- Ca$_4$Ru$_7$Ge$_6$ in #229: ML-r2SCAN electrical resistivity at 300 K 80 μΩ cm
- Cr$_9$Co$_6$S$_{20}$ in #175: ML-r2SCAN electrical resistivity at 300 K 170 μΩ cm